Surrogate-model predictions

Co2Si (100) (Pnma)/Ti2Se (100) (Pnnm) interface
functional: estimated r2SCAN+rVV10
work per unit area to separate the interface into two free surfaces: 4.43 J/m2

W(110) on PbF2(111) (fluorite structure)
functional: estimated r2SCAN+rVV10
remark: this method failed a lab check: a work of adhesion's change between two substrates
reversible work per unit area to separate the interface into two free surfaces: 1.07 J/m2

Bi2Te2Se (0001) (R-3m)/CdCl2 (0001) (R-3m) interface
functional: estimated r2SCAN+rVV10
work per unit area to separate the interface into two free surfaces: 0.17 J/m2

ThO2 (110) (Fm-3m)/NdOCl (001) (P4/nmm) interface
functional: estimated r2SCAN+rVV10
work per unit area to separate the interface into two free surfaces: 0.51 J/m2

R-3m KPrO2(10-14) on Fm-3m PbS(100)
functional: estimated r2SCAN+rVV10
work per unit area to separate the interface into two free surfaces: 0.49 J/m2

GaF3 (01-12) (R-3c)/4H SiC (0001)A interface
functional: estimated r2SCAN+rVV10
work per unit area to separate the interface into two free surfaces: 2.42 J/m2

Ga2Te5 (101) (I4/m)/NaNO3 (10-14) (R-3c) interface
functional: estimated r2SCAN+rVV10
work per unit area to separate the interface into two free surfaces: 0.21 J/m2

Pt3Si (110) (C2/m)/Na4OI2 (001) (I4/mmm) interface
functional: estimated r2SCAN+rVV10
remark: this method failed a lab check: work of separation
work per unit area to separate the interface into two free surfaces: 0.6 J/m2

MoS2 (0001) (P63/mmc)/TlBiTe2 (01-12) (R-3m) interface
functional: estimated r2SCAN+rVV10
work per unit area to separate the interface into two free surfaces: 0.23 J/m2

Y (0001)/delafossite-type PtCoO2 (11−20)
functional: estimated r2SCAN+rVV10
remark: this method has passed no lab check, and failed one on pairs that react
reversible work per unit area to separate the interface into two free surfaces: 4.74 J/m2

Al (111)/rock salt-type TiC (110)
functional: estimated r2SCAN+rVV10
remark: this method has passed no lab check, and failed one on pairs that react
reversible work per unit area to separate the interface into two free surfaces: 3.76 J/m2

P42/mnm RuO2(100) on P-6m2 LiPd(10-10)
functional: estimated r2SCAN+rVV10
work per unit area to separate the interface into two free surfaces: 2.7 J/m2

HoRh (111) (Pm-3m)/Ni (111) (Fm-3m) interface
functional: estimated r2SCAN+rVV10
work per unit area to separate the interface into two free surfaces: 3.45 J/m2

Zr (10-10) (P63/mmc)/WC (10-11) (P-6m2) interface
functional: estimated r2SCAN+rVV10
work per unit area to separate the interface into two free surfaces: 4.64 J/m2

I4/mmm Pt2Si(100) on Fm-3m MgSe(100)
functional: estimated r2SCAN+rVV10
remark: this method failed a lab check: work of separation
work per unit area to separate the interface into two free surfaces: 0.86 J/m2

ZrSi2 (010) (Cmcm)/CsPbBr3 (100) (Pm-3m) interface
functional: estimated r2SCAN+rVV10
remark: this method failed a lab check: work of separation
work per unit area to separate the interface into two free surfaces: 1.37 J/m2

TaSb2 (20-1) (C2/m)/Pm (0001) (P63/mmc) interface
functional: estimated r2SCAN+rVV10
work per unit area to separate the interface into two free surfaces: 2.36 J/m2

Ba3GeO (010) (Pnma)/GaN (11-20) (P63mc) interface
functional: estimated r2SCAN+rVV10
work per unit area to separate the interface into two free surfaces: 1.11 J/m2

I4/mmm VNi3(001) on P4/nmm Ba2OTe(001)
functional: estimated r2SCAN+rVV10
remark: this method failed a lab check: work of separation
work per unit area to separate the interface into two free surfaces: 1.11 J/m2

TiO (001) (C2/m)/Mg2GeO4 (111) (Fd-3m) interface
functional: estimated r2SCAN+rVV10
remark: this method failed a lab check: work of separation
work per unit area to separate the interface into two free surfaces: 2.41 J/m2

P63/mmc Hf3Al3C5(0001) on Imma MgB7(001)
functional: estimated r2SCAN+rVV10
remark: this method failed a lab check: work of separation
work per unit area to separate the interface into two free surfaces: 2.54 J/m2

Au(111) on Ga-ended Ti2GaC(0001) (211 MAX structure)
functional: estimated r2SCAN+rVV10
remark: this method has passed no lab check, and failed one on pairs that react
reversible work per unit area to separate the interface into two free surfaces: 2.59 J/m2

Pnma Ca3SiO(110) on P-3m1 Tm2O2S(0001)
functional: estimated r2SCAN+rVV10
work per unit area to separate the interface into two free surfaces: 1.35 J/m2

ZnGa2Te4 (001) (I-4)/Ba3MgNb2O9 (10-12) (P-3m1) interface
functional: estimated r2SCAN+rVV10
work per unit area to separate the interface into two free surfaces: 0.99 J/m2